According to ML-HSE06, orthorhombic ordered Na0.75Li0.25Br in Cmmm, No. 65 has a reflectance R (hν < E_g) of 0.0645.
At the ML-HSE06 level, cubic Mg4As6N12Ca in I-43m, No. 217 shows a reflectance R (hν < E_g) of 0.119.
At the ML-HSE06 level, monoclinic PdSiO4 in C2/m, No. 12 shows a reflectance R (hν < E_g) of 0.145.
At the ML-r2SCAN level, triclinic Zn2P2O7 in P-1, No. 2 shows a reflectance R (hν < E_g) of 0.070.
According to ML-HSE06, cubic AgAlC4N4 in P-43m, No. 215 has a reflectance R (hν < E_g) of 0.0412.
At the ML-HSE06 level, tetragonal AgSn2GaSe4 in I-42m, No. 121 shows a reflectance R (hν < E_g) of 0.278.
At the ML-HSE06 level, monoclinic Nd2CuGe2O8 in Cm, No. 8 shows a reflectance R (hν < E_g) of 0.092.
According to ML-r2SCAN, tetragonal Al2O2(SeO4) in I4_1/acd, No. 142 has a reflectance R (hν < E_g) of 0.070.
At the ML-r²SCAN and r²SCAN+rVV10 level, CaMgZnAs2 in P3m1 shows a reflectance R (hν < E_g) of 0.263.
At the ML-HSE06 level, triclinic Na3LaScNb3Al2O12 in P-1, No. 2 shows a reflectance R (hν < E_g) of 0.156.
According to ML-r²SCAN and r²SCAN+rVV10, triclinic TlSbY2S6 in P1, No. 1 has a reflectance R (hν < E_g) of 0.205.
At the ML-HSE06 level, tetragonal Hg4MnAl2Te8 in I-4m2, No. 119 shows a reflectance R (hν < E_g) of 0.245.
According to ML-HSE06, orthorhombic PaO(BO3) in Amm2, No. 38 has a reflectance R (hν < E_g) of 0.085.
According to ML-r²SCAN and r²SCAN+rVV10, orthorhombic RbGeSe3 in Pca2_1, No. 29 has a reflectance R (hν < E_g) of 0.151.
According to ML-r²SCAN+rVV10 and HSE06, tetragonal VF4 in I4/mmm, No. 139 has a reflectance R (hν < E_g) of 0.0569.
At the ML-HSE06 level, KCaZrF7 in P212121 shows a reflectance R (hν < E_g) of 0.0338.